Machine-learning estimates, not calculations

At the surrogate r²SCAN+rVV10 level, a ScTe (10-11)/V (100) junction shows a separation work of 2.69 J m-2.
At the surrogate r²SCAN+rVV10 level, a TaAs (001)/Ca (111) junction shows a separation work of 2.39 J m-2.